hexagonal AgSn₂Zr₆ (P6̄2m) by ML-DFT (r2SCAN) -> estimated band-gap energy 0.0 eV
monoclinic F₄K₂NaTl (C2/m) by ML-r²SCAN+rVV10 -> estimated band-gap energy 4.1 eV